Learned estimates of DFT results

1. Cu with Hg in solid solution (450 K): ML-r2SCAN free energy of segregation to grain boundaries -0.54 eV
2. Hf2NPo [P63/mmc]: ML-PBEsol bulk modulus 144 GPa
3. Tb3Co11B4 [P6/mmm]: ML-r2SCAN (remark: 4f levels left out) predicted band gap 0.00 eV
4. La(111)–MgWO4(010) (wolframite structure) interface: ML-r2SCAN+rVV10 (remark: this method failed a lab check) work of separation 1.54 J/m²
5. GaNbO4 [P21/c]: ML-r2SCANh predicted band gap 3.34 eV
6. TiAl(101)–LiF(110) (rock salt structure) interface: ML-r2SCAN+rVV10 with HSE06 band edges electron barrier 4.95 eV
7. F-43m InP(100) on P21/c Ca3WO6(001), fit 3: ML-r2SCAN+rVV10 (remark: this method failed a lab check) work of separation 1.29 J/m²
8. BaTi5O11 [P21/c], interstitial H: an ML model of the study of a defect (r2SCAN, against HSE06's band edges, with one trapped carrier's self-interaction removed) (remark: further charges may be stable) defect's formation energy in mid-gap, under the growth that favours it -0.38 eV
9. YGa/AlP(110): ML-r2SCAN with HSE06 band edges (remark: this method failed a lab check) electron barrier 0.46 eV
10. Pd with Ba in solid solution (550 K): ML-r2SCAN free energy of segregation to grain boundaries -1.45 eV
11. MgZnScAlS5 [P3m1]: ML-r2SCAN electronic permittivity by r2SCAN 5.38
12. PtSi/InAs(110): ML-r2SCAN interface energy 0.68 J/m²